Estimates, from a fitted model

Columns: ML-estimated Debye temperature Θ_D [K]; ML-estimated compression modulus [GPa]
YRe2SiCo: 306 177
TaTe3: 168 43.5
TbPtPb: 206 111
LaNi2As0.89Si1.11: 368 117
Sr5Ta1.2Nb2.8O15: 421 128
Rh0.4Fe0.623Sb: 296 118
Na4Sn2Te5: 153 18.9
CaCo1.7484Ni0.1116As2: 269 67
O16H12CoN8: 279 14.8
LaB12Au4: 455 183
NiMn2PrO5: 424 141
Sr2CuTe0.07W0.93O6: 362 140
MgMn6Al6: 505 104
MnNb2Mo: 367 206
CoNiSr3O6 (R-3c): 373 132
SrB13: 1101 190
AsNi2W: 301 220
Rh2ErC2: 357 193
Ga3RhMn: 316 117
Sc3S: 401 77
Na0.88Nb3Br3.1O0.9: 209 43.0
CeAu2Si0.87Ge1.13: 215 101
NiY2SrO5 (Immm): 418 138
MnSiIr: 353 169
Gd3Ga5SiO14: 448 157
La0.73Y0.27Ni5: 364 136
YSiAs3O11: 446 78
Ca0.33Sr0.67Pd3P: 230 112
ZnTiAs2Rh2: 294 145
Mg3As1.4925Bi0.4726P0.0249Te0.01: 258 51
Re0.8Co0.92Fe0.08Sb: 321 186
ErZnGa: 330 81